compound & space group & system & method & ΔE for site exchange of a nearby atom pair [eV] \\
\hline
Y2BeSi2 & I-42m & Si and Be on each other's sites, charge: 0 & ML-r²SCAN & 1.14 \\
TiPtAl & No. 190 & Al–Pt antisite pair, charge: 0 & ML-r²SCAN & 1.45 \\
Sr2YWO6 & P21/c & Y and W on each other's sites, charge: 0 & ML-r²SCAN+U & 1.59 \\
ordered In$_{0.75}$Al$_{0.25}$Sb & No. 215 & Al–In antisite pair, charge: 0 & ML-r²SCAN+rVV10 & -0.05 \\
TlWAsO6 & Ima2 & W and As on each other's sites, charge: 0 & ML-r²SCAN & 1.45 \\
Sc$_4$GeAsSe$_2$ & No. 18 & Se–Ge antisite pair, charge: 0 & ML-r²SCAN & 0.21 \\
Y$_3$Mg$_2$C & No. 65 & Y–Mg antisite pair, charge: 0 & ML-r²SCAN & 1.51 \\
Ca$_2$MgWO$_6$ & No. 225 & Mg–W antisite pair, charge: 0 & ML-r²SCAN & 3.72 \\
La3InC & Pm-3m & C and La on each other's sites, charge: 0 & ML-r²SCAN & 6.33 \\
Mn3Fe14Si5B2 & Amm2 & Fe and Si on each other's sites, charge: 0 & ML-r²SCAN & 0.75 \\
Sc$_4$HfN$_5$ & No. 71 & Hf–Sc antisite pair, charge: 0 & ML-r²SCAN & -0.21 \\
TiZrMnIr & F-43m & Ti and Zr on each other's sites, charge: 0 & ML-r²SCAN & -0.13 \\
CaMnSi & No. 129 & Mn–Si antisite pair, charge: 0 & ML-r²SCAN & 3.04 \\
Zr$_5$ZnNi$_3$ & No. 193 & Ni–Zn antisite pair, charge: 0 & ML-r²SCAN & 0.26 \\
Cr$_3$ThSb & No. 113 & Cr–Th antisite pair, charge: 0 & ML-r²SCAN & 2.33 \\
CaBeSi$_2$O$_6$ & No. 15 & Ca–Be antisite pair, charge: 0 & ML-r²SCAN & 2.82 \\